Values estimated by a neural network for possibly hypothetical materials (not calculations).

Crystal	Symmetry	Method	Estimated VBM–CBM gap [eV]
Mg1 Pd2 Sr4	Cm	ML-r2SCAN	0.00